* amorphous SiO2/HfO2 with an oxide layer of 50% Bi and 50% Yb: ML-DFT-r2SCAN (remark: a learned potential made the glass; this method failed a lab check; the HfO2 is largely crystalline) ΔVt -0.540 V
* amorphous SiO2/HfO2 interface modified by an oxide layer of 75 at.% Pa and 25 at.% Sn on a cation basis: ML-DFT-r2SCAN (remark: a learned potential made the glass; this method failed a lab check; the HfO2 is largely crystalline) ΔVt -0.227 V
* amorphous SiO2/HfO2 with a mixed-oxide dipole layer (50% Al, 50% Zr, 10.9×10¹⁴ cations/cm²): ML-DFT-r2SCAN (remark: a learned potential made the glass; this method failed a lab check; the HfO2 is largely crystalline) ΔVt 0.038 V
* a-SiO2/TiO_x/a-HfO2 (3.6×10¹⁴ Ti atoms/cm² in the interlayer): ML-DFT-r2SCAN (remark: a learned potential made the glass; this method failed a lab check; the HfO2 is largely crystalline) ΔVt -0.090 V
* amorphous SiO2/HfO2 interface modified by an oxide layer of 50 at.% P and 50 at.% Ti on a cation basis: ML-DFT-r2SCAN (remark: a learned potential made the glass; this method failed a lab check; the HfO2 is largely crystalline) ΔVt -0.310 V
* amorphous SiO2/HfO2 interface modified by an oxide layer of 75 at.% Cs and 25 at.% Al on a cation basis: ML-DFT-r2SCAN (remark: a learned potential made the glass; this method failed a lab check; the HfO2 is largely crystalline) ΔVt -1.750 V
* amorphous SiO2/HfO2 interface modified by an oxide layer of 50 at.% Cs and 50 at.% Te on a cation basis: ML-DFT-r2SCAN (remark: a learned potential made the glass; this method failed a lab check; the HfO2 is largely crystalline) ΔVt -1.497 V
* amorphous SiO2/HfO2 interface modified by an oxide layer of 50 at.% Ta and 50 at.% Tl on a cation basis: ML-DFT-r2SCAN (remark: a learned potential made the glass; this method failed a lab check; the HfO2 is largely crystalline) ΔVt -0.667 V
* amorphous SiO2/HfO2 with an oxide layer of 75% Ba and 25% C: ML-DFT-r2SCAN (remark: a learned potential made the glass; this method failed a lab check; the HfO2 is largely crystalline) ΔVt -1.288 V
* amorphous SiO2/HfO2 interface modified by an oxide layer of 50 at.% Ra and 50 at.% Y on a cation basis: ML-DFT-r2SCAN (remark: a learned potential made the glass; this method failed a lab check; the HfO2 is largely crystalline) ΔVt -0.802 V
* amorphous SiO2/HfO2 with an oxide layer of 75% Sr and 25% Gd: ML-DFT-r2SCAN (remark: a learned potential made the glass; this method failed a lab check; the HfO2 is largely crystalline) ΔVt -1.007 V
* amorphous SiO2/HfO2 interface modified by an oxide layer of 75 at.% Ca and 25 at.% B on a cation basis: ML-DFT-r2SCAN (remark: a learned potential made the glass; this method failed a lab check; the HfO2 is largely crystalline) ΔVt -0.719 V
* amorphous SiO2/HfO2 interface modified by an oxide layer of 75 at.% Ga and 25 at.% Lu on a cation basis: ML-DFT-r2SCAN (remark: a learned potential made the glass; this method failed a lab check; the HfO2 is largely crystalline) ΔVt 0.026 V
* amorphous SiO2/HfO2 with an oxide layer of 75% Pm and 25% Y: ML-DFT-r2SCAN (remark: a learned potential made the glass; this method failed a lab check; the HfO2 is largely crystalline) ΔVt -0.521 V
* amorphous SiO2/HfO2 with an oxide layer of 75% Ti and 25% Gd: ML-DFT-r2SCAN (remark: a learned potential made the glass; this method failed a lab check; the HfO2 is largely crystalline) ΔVt -0.142 V
* amorphous SiO2/HfO2 interface modified by an oxide layer of 75 at.% B and 25 at.% In on a cation basis: ML-DFT-r2SCAN (remark: a learned potential made the glass; this method failed a lab check; the HfO2 is largely crystalline) ΔVt -0.127 V
* amorphous SiO2/HfO2 interface modified by an oxide layer of 50 at.% Li and 50 at.% V on a cation basis: ML-DFT-r2SCAN (remark: a learned potential made the glass; this method failed a lab check; the HfO2 is largely crystalline) ΔVt -0.723 V
* amorphous SiO2/HfO2 interface modified by an oxide layer of 75 at.% Y and 25 at.% Ge on a cation basis: ML-DFT-r2SCAN (remark: a learned potential made the glass; this method failed a lab check; the HfO2 is largely crystalline) ΔVt -0.306 V
* amorphous SiO2/HfO2 interface modified by an oxide layer of 50 at.% Ra and 50 at.% Th on a cation basis: ML-DFT-r2SCAN (remark: a learned potential made the glass; this method failed a lab check; the HfO2 is largely crystalline) ΔVt -0.789 V
* amorphous SiO2/HfO2 interface modified by an oxide layer of 75 at.% Pm and 25 at.% Gd on a cation basis: ML-DFT-r2SCAN (remark: a learned potential made the glass; this method failed a lab check; the HfO2 is largely crystalline) ΔVt -0.532 V
* amorphous SiO2/HfO2 interface modified by an oxide layer of 50 at.% Ba and 50 at.% U on a cation basis: ML-DFT-r2SCAN (remark: a learned potential made the glass; this method failed a lab check; the HfO2 is largely crystalline) ΔVt -0.599 V
* amorphous SiO2/HfO2 interface modified by an oxide layer of 50 at.% Li and 50 at.% Sc on a cation basis: ML-DFT-r2SCAN (remark: a learned potential made the glass; this method failed a lab check; the HfO2 is largely crystalline) ΔVt -0.590 V
* amorphous SiO2/HfO2 interface modified by an oxide layer of 50 at.% Te and 50 at.% Ca on a cation basis: ML-DFT-r2SCAN (remark: a learned potential made the glass; this method failed a lab check; the HfO2 is largely crystalline) ΔVt -0.760 V
* amorphous SiO2/HfO2 interface modified by an oxide layer of 50 at.% Eu and 50 at.% La on a cation basis: ML-DFT-r2SCAN (remark: a learned potential made the glass; this method failed a lab check; the HfO2 is largely crystalline) ΔVt -0.547 V